## Zr3CoGe5 (space group P-62m, no. 189)
ML-r²SCAN results
lowest plasma frequency ω_p: 2.27 eV

## NaSr2Au4 (space group R-3m, no. 166)
ML-r²SCAN results
lowest plasma frequency ω_p: 3.50 eV

## Cr3Pt2Zn3 (space group Immm)
ML-r²SCAN results
lowest plasma frequency ω_p: 2.05 eV

## Sc8AuGa2 (space group C2/m)
ML-r²SCAN results
lowest plasma frequency ω_p: 1.23 eV

## ScPtCu2Al (space group Imm2, no. 44)
ML-r²SCAN results
lowest plasma frequency ω_p: 4.32 eV

## Mg3Sc4Cu3Ni (space group Pmm2, no. 25)
ML-r²SCAN results
lowest plasma frequency ω_p: 2.50 eV

## La9Co2In3 (space group P6mm, no. 183)
ML-r²SCAN results
lowest plasma frequency ω_p: 1.40 eV

## Hf5Co4Zn (space group P4/mmm)
ML-r²SCAN results
lowest plasma frequency ω_p: 1.95 eV

## Cu3ScO (space group P6_3mc, no. 186)
ML-r²SCAN results
lowest plasma frequency ω_p: 2.52 eV

## Ti2VGaC (space group P4/mmm, no. 123)
ML-r²SCAN results
lowest plasma frequency ω_p: 1.18 eV

## Y2Co17C3 (space group R-3m, no. 166)
ML-r²SCAN results
lowest plasma frequency ω_p: 2.11 eV

## Zr6Ti2Zn (space group Immm)
ML-r²SCAN results
lowest plasma frequency ω_p: 1.58 eV

## ZrCu8Sn4 (space group I4/mmm)
ML-r²SCAN results
lowest plasma frequency ω_p: 4.04 eV

## La2Pd3AgGa4 (space group P-62m)
ML-r²SCAN results
lowest plasma frequency ω_p: 3.14 eV

## ZrCoCu (space group Cmcm, no. 63)
ML-r²SCAN results
lowest plasma frequency ω_p: 3.05 eV

## Co3AsP (space group R3m, no. 160)
ML-r²SCAN results
lowest plasma frequency ω_p: 2.61 eV

## TbAgGa2 (space group Cmcm, no. 63)
ML-r²SCAN results
lowest plasma frequency ω_p: 3.79 eV

## TlZrNi2Sb2 (space group I-42d, no. 122)
ML-r²SCAN results
lowest plasma frequency ω_p: 2.79 eV

## V10Ge6P (space group P-31m, no. 162)
ML-r²SCAN results
lowest plasma frequency ω_p: 1.94 eV

## Ag5Pt (space group Cm, no. 8)
ML-r²SCAN results
lowest plasma frequency ω_p: 6.40 eV

## La2FeIrSi4 (space group Amm2)
ML-r²SCAN results
lowest plasma frequency ω_p: 1.54 eV

## ScBe12Fe2Rh9 (space group Pm, no. 6)
ML-r²SCAN results
lowest plasma frequency ω_p: 2.61 eV

## Y5STe4 (space group Immm)
ML-r²SCAN results
lowest plasma frequency ω_p: 2.90 eV

## MnGa3Pd12 (space group P4/mmm, no. 123)
ML-r²SCAN results
lowest plasma frequency ω_p: 3.87 eV

## Lu2Au (space group Pnma)
ML-r²SCAN results
lowest plasma frequency ω_p: 2.07 eV

## Y4BiPt3O12 (space group C2/m, no. 12)
ML-r²SCAN results
lowest plasma frequency ω_p: 0.16 eV

## Sc4NiLiGa2 (space group R-3m, no. 166)
ML-r²SCAN results
lowest plasma frequency ω_p: 2.91 eV

## CaHf3Nb9Ga2Co3 (space group P-3m1, no. 164)
ML-r²SCAN results
lowest plasma frequency ω_p: 1.70 eV

## BaSr2Co (space group P4mm, no. 99)
ML-r²SCAN results
lowest plasma frequency ω_p: 1.41 eV

## Nb6Si5 (space group Ccce)
ML-r²SCAN results
lowest plasma frequency ω_p: 2.47 eV

## In5Fe2Co2Ir (space group P4/mmm, no. 123)
ML-r²SCAN results
lowest plasma frequency ω_p: 2.23 eV

## Pr4Pd10Al21 (space group C2/m)
ML-r²SCAN results
lowest plasma frequency ω_p: 1.72 eV